tetragonal Ta5W4Zn (P4/mmm) by ML-r²SCAN → B_0 233 GPa
monoclinic GeTeO5 (C2/c) by ML-HSE → predicted band gap E_g 3.59 eV
monoclinic HgLaO2 (201) surface (C2/m) by ML-r²SCAN → VBM depth below vacuum 5.26 eV
cubic HfPdAuIn (F-43m) by ML-r²SCAN → predicted band gap E_g 0.00 eV
RuHf on amorphous Al2O3 by ML-r²SCAN (remark: a learned potential made the glass) → unrelaxed W_ad 3.01 J/m2
cubic NbC3 (111) surface (Pm-3m) by ML-GGA-PBEsol → work function Φ 4.53 eV
triclinic AuVSe2 (P-1) by ML-r²SCAN → elastic shear modulus 24.4 GPa
triclinic La2Y2Zn2GePtO12 (P-1) by ML-r²SCAN → CBM effective mass 1.99 m₀
TiTc(100)/Cu2CdSnS4(001) interface by ML-r2SCAN+rVV10 (remark: this method failed a lab check) → ideal work of separation (W_sep) 3.57 J/m2
rhombohedral Hf3NbV8 (R3m) by ML-r²SCAN → electron-phonon resistivity at 300 K 154 micro-ohm cm
TaB/GaN(0001) interface by ML-r2SCAN with HSE06 band edges (remark: this method failed a lab check) → barrier height Φ_Bn 0.95 eV
rhombohedral ScIn3Se6 (R3) by ML-HSE06 with spin-orbit coupling where it matters, averaged at 300 K, over all directions → ⟨m_h*⟩ (HSE06) 0.88 m₀